Machine-learning estimates, not calculations

Within ML-estimated HSE06, H_i-Ge_Ti in anatase titania is found to have a pairing energy (Ge_Ti⁰ + H_i¹⁺ → (Ge_Ti-H_i)¹⁺, positive if bound) of 0.1 eV.
Within surrogate HSE06, a complex of vanadium at an interstitial site and C at an interstitial site in diamond cubic silicon (space group Fd-3m, no. 227) is found to have a pairing energy (C_i⁰ + vanadium_i⁰ → (C_i-vanadium_i)⁰, positive if bound) of 2.29 eV.
Ba_Si-B_Si in low quartz (silicon dioxide) was studied in ML-predicted HSE06, where its pairing energy (B_Si¹⁻ + Ba_Si¹⁻ → (B_Si-Ba_Si)²⁻, positive if bound) equals 0.8 eV.
Within estimated HSE06, Sc migration by the vacancy mechanism in BeO (space group P63mc) (wurtzite, on Be's site, paired with a vacancy of Be, charge -1) is found to have a migration barrier of 2.29 eV.
Ga_In-B_In in cubic indium(III) oxide was studied in estimated HSE06, where its pairing energy (B_In⁰ + Ga_In⁰ → (B_In-Ga_In)⁰, positive if bound) equals 0.03 eV.
Within ML-HSE06, In on Ge's site next to vanadium (V, which isn't a vacancy) on Ge's site in diamond-cubic Ge (space group Fd-3m) is found to have a pairing energy (In_Ge¹⁻ + vanadium_Ge¹⁺ → (In_Ge-vanadium_Ge)⁰, positive if bound) of 0.65 eV.
Lu on Hf's site next to interstitial O in monoclinic HfO2 (space group P21/c) was studied in estimated HSE06, where its pairing energy (Lu_Hf⁰ + O_i²⁺ → (Lu_Hf-O_i)²⁺, positive if bound) equals 0.68 eV.
Sc on Si's site next to interstitial N in 4H-SiC (space group P63mc) was studied in ML-HSE06, where its pairing energy (Sc_Si⁰ + N_i²⁺ → (Sc_Si-N_i)²⁺, positive if bound) equals 1.35 eV.